Q: What does ML-r2SCAN+rVV10 with HSE06 band edges give for Pm-3m VIr3(111) on P-3m1 Ge2Sb2Te5(0001), fit 2 (remark: this method failed a lab check)?
A: The φ_Bp is 0.34 eV.

Q: What does ML-r2SCAN+rVV10 with HSE06 band edges give for cubic yttrium monoselenide (100) on top of cubic aluminum antimonide (110) (remark: this method failed a lab check)?
A: The φ_Bp is 0.52 eV.

Q: What does ML-r2SCAN+rVV10 with HSE06 band edges give for Cmcm BaPd(010) on C2/m Sc2Si2O7(010) (remark: this method failed a lab check)?
A: The φ_Bp is 5.02 eV.

Task: estimate the ML-r2SCAN+rVV10 with HSE06 band edges result for cubic platinum(110) on top of orthorhombic disilicon dinitride oxide (110), coincidence cell 2 (remark: this method failed a lab check).
Answer: φ_Bp 2.14 eV

Task: estimate the ML-r2SCAN+rVV10 with HSE06 band edges result for P-3m1 PtSe2(0001) on Pm-3m LaAlO3(100) (remark: this method failed a lab check).
Answer: φ_Bp 1.88 eV

Task: estimate the ML-r2SCAN+rVV10 with HSE06 band edges result for cubic PdGa(100) on top of hexagonal zinc oxide (112̄0) (remark: this method failed a lab check).
Answer: φ_Bp 2.34 eV

Task: estimate the ML-r2SCAN+rVV10 with HSE06 band edges result for cubic gold(111) on top of cubic barium fluoride (110) (remark: this method failed a lab check).
Answer: φ_Bp 4.00 eV

Task: estimate the ML-r2SCAN+rVV10 with HSE06 band edges result for cubic trivanadium silicide (100) on top of trigonal germanium dioxide (101̄1) (remark: this method failed a lab check).
Answer: φ_Bp 5.07 eV

Q: What does ML-r2SCAN+rVV10 with HSE06 band edges give for Fddd TiSi2(111) on R-3m CuAlO2(01-12) (remark: this method failed a lab check)?
A: The φ_Bp is 1.95 eV.

Q: What does ML-r2SCAN+rVV10 with HSE06 band edges give for orthorhombic Pd₂B(101) on top of cubic aluminum phosphide (110) (remark: this method failed a lab check)?
A: The φ_Bp is 1.43 eV.

Q: What does ML-r2SCAN+rVV10 with HSE06 band edges give for trigonal discandium carbide (0001) on top of tetragonal Sr₃Ti₂O₇(001) (remark: this method failed a lab check)?
A: The φ_Bp is 3.48 eV.

Task: estimate the ML-r2SCAN+rVV10 with HSE06 band edges result for tantalum nitride (112̄0) (P6̄2m) on top of RbNdTe₂(101̄4) (R3̄m) (remark: this method failed a lab check; 4f levels left out).
Answer: φ_Bp 0.17 eV